Surrogate-model predictions

Crystal & Functional & Remark & Work of interfacial separation [J m⁻²] \\
\hline
Y$_{2}$C(0001) on an AlF$_{3}$(0001) substrate & ML-estimated r2SCAN+rVV10 & this method failed a lab check: work of separation & 1.77 \\
Ca$_{2}$Ta$_{2}$O$_{7}$(100) on an Ag$_{2}$O$_{3}$(010) substrate & ML-estimated r2SCAN+rVV10 & - & 1.41 \\
Pt$_{2}$Si(112) on a GaP(100) substrate & ML-estimated r2SCAN+rVV10 & this method failed a lab check: work of separation & 1.89 \\
TaO$_{2}$(100) on a Hf(10$\bar{1}$1) substrate & ML-estimated r2SCAN+rVV10 & - & 2.94 \\
TaNi$_{2}$(001) on a Ta$_{2}$Te$_{3}$(20$\bar{1}$) substrate & ML-estimated r2SCAN+rVV10 & - & 1.5 \\
R32 Ni3S2(10-11) on P63/mmc Mg(10-11) & ML-estimated r2SCAN+rVV10 & - & 1.61 \\
ZrSi(001) on a MgGeN$_{2}$(010) substrate & ML-estimated r2SCAN+rVV10 & this method failed a lab check: work of separation & 2.14 \\
I41/amd Mo2N(101) on Pmmn Cu3Ge(100) & ML-estimated r2SCAN+rVV10 & - & 3.86 \\